Properties predicted by machine learning for known or invented materials (not first-principles results)

According to ML-r2SCAN, HfSnO₄ [#65] has a 66 component of the elastic stiffness tensor in Voigt notation of 41.4 GPa. According to ML-r²SCAN+rVV10 and r²SCAN, ordered Mg₀.₂₅Zn₀.₇₅Te [#121] has a 66 component of the elastic stiffness tensor in Voigt notation of 26.9 GPa. At the ML-r2SCAN level, Y₂FeInN [#123] shows a 66 component of the elastic stiffness tensor in Voigt notation of 42.6 GPa. According to ML-r2SCAN, Sc₂CuSb₈ [#123] has a 66 component of the elastic stiffness tensor in Voigt notation of 22.3 GPa.